Approximate values from a learned model for known or invented materials (not first-principles results):

Task: estimate the ML model of a dielectric-dependent hybrid + spin-orbit coupling result for the LaScxLu1−xO3 (x = 0.75)/LaScO3 heterojunction, pseudomorphic on NdScO3(001) (remark: this method failed a lab check).
Answer: valence-band offset (first layer minus the second layer) 0.24 eV

Task: estimate the ML-r2SCAN result for Cs2NaNbOF5 in I4mm.
Answer: average electron effective mass 17.3 m0

Task: estimate the ML-r2SCAN+rVV10 result for GaPdScSe3 in P21/m.
Answer: heat of formation -1.01 eV/atom

Q: What does ML-HSE06 give for K2MgF4(103) surface in Pnma (from the bulk band edges)?
A: The ionization energy is 9.12 eV.